Estimated by a model fitted to DFT

According to surrogate r2SCAN+rVV10, a film of Lu2Sn2O7(110) on Sr2SnS4(010) has an interfacial work of separation of 0.82 J/m^2.

At the surrogate r2SCAN+rVV10 level, a film of MnF2(101) on RuGa2(010) shows an interfacial work of separation of 0.79 J/m^2.

At the surrogate r2SCAN+rVV10 level, a film of TiAl(001) on VB2(10-12) shows an interfacial work of separation of 5.59 J/m^2.

At the surrogate r2SCAN+rVV10 level, I41md TaAs(001) on Fm-3m LaSe(100) shows an interfacial work of separation of 2.11 J/m^2.

At the surrogate r2SCAN+rVV10 level, the Ba(110)/Ti-terminated CaTiO3(010) (orthorhombic perovskite type) interface (remark: this method failed a lab check: a work of adhesion's change between two substrates) shows an interfacial work of separation of 1.59 J/m^2.

According to surrogate r2SCAN+rVV10, Fm-3m CrN(100) on Pnma CaH2(001) has an interfacial work of separation of 1.25 J/m^2.

According to surrogate r2SCAN+rVV10, R-3m RbDyO2(10-14) on P41212 TeO2(110) has an interfacial work of separation of 1.2 J/m^2.

According to surrogate r2SCAN+rVV10, Fm-3m Li2S(110) on P4mm BaTiO3(210) has an interfacial work of separation of 0.94 J/m^2.